Estimates, from a fitted model

For each compound: ML-estimated band gap energy [eV]; ML-estimated melting point [K]; ML-estimated incompressibility [GPa]; ML-estimated formation energy [eV/atom]; ML-estimated Young modulus [GPa]
R-3m NaSmSe2: 2.87, 1673, 39.1, -1.91, 60
Mg₁.₈Cd₀.₂Si: 0.75, 1244, 55, -0.20, 104
Ag3Co(CO)6: 2.91, 788, 34.3, -0.55, 39.5
Tl₀.₀₂₄K₀.₇₇₆Fe₁.₆Se₂: 0.57, 1079, 22.0, -0.72, 28.8
Mn2 S7 Tl2: 1.60, 913, 31.5, -0.49, 43.0
B1 Br2 H1 O3 Zn2: 5.91, 845, 28.4, -1.71, 34.9
Cs₂NaBiI₁.₉Br₄.₁: 2.32, 848, 14.3, -1.39, 19.8
Te₀.₂₄Se₀.₇₆: 1.39, 579, 17.4, -0.01, 34.1
Co3 O4 Sr1: 1.82, 1642, 95, -1.68, 117
Ba₀.₁₅Be₀.₈₅O (P6₃mc, #186): 6.99, 2008, 142, -3.11, 214
In₀.₁₅Ga₀.₈₅As: 1.19, 1322, 71, -0.38, 102
Bi1 Lu1 S3: 1.23, 1441, 48.9, -1.24, 61
Rb2 S10 Sc4 Zn3: 2.38, 1531, 48.7, -1.73, 74
CuPSe2O6: 3.09, 798, 40.3, -1.30, 63
Au1 H4 N3 P2 S2: 2.92, 537, 15.1, -0.19, 22.2
CBr₀.₉₅Cl₀.₀₅F₃: 6.38, 190, 7.0, -1.33, 10.3
Ge4 H2 O9 Pb2 (C2/m, #12): 3.44, 1023, 61, -1.52, 77
K2 S5 Sb2: 1.94, 757, 17.9, -0.73, 24.4
Al₀.₉₃Ga₀.₀₇As₀.₅₅₆Sb₀.₄₄₄: 1.60, 1397, 66, -0.42, 88
EuCu₂Ge₀.₉₄Si₀.₀₆Se₄ (P3₁21, #152): 1.87, 1148, 52, -0.84, 59
K₁.₉₈Rb₀.₀₂HfF₆ (C2/c, #15): 8.93, 1011, 33.0, -3.70, 45.8
Ge1 O5 Rb1 Ta1: 4.18, 1613, 85, -2.53, 126
Sm2S2CK2: 1.19, 1482, 43.0, -1.36, 56
Sm3Si6N11: 3.88, 2051, 161, -1.49, 256
P2 S8 Sn1 Sr1: 2.60, 1044, 25.7, -0.78, 34.7
Tb₃CdGa₀.₉₉K₀.₀₁S₇: 2.68, 1500, 70, -1.77, 82
BaTeS₁.₂₆O₀.₇₄ (Pm, #6): 1.88, 1037, 32.0, -1.52, 45.6
NiO₀.₉S₀.₁: 2.89, 1953, 180, -1.19, 212
Ge2 In3 S8 Tb1: 1.62, 1099, 53, -0.87, 62
Br2 Ge3 S9 Sr4: 2.87, 1245, 36.7, -1.51, 46.7
Cl6 Li1 Nb1: 2.91, 583, 12.8, -1.59, 23.3
Ag1 Li3 Se11 Ta2: 1.30, 936, 24.5, -0.74, 29.8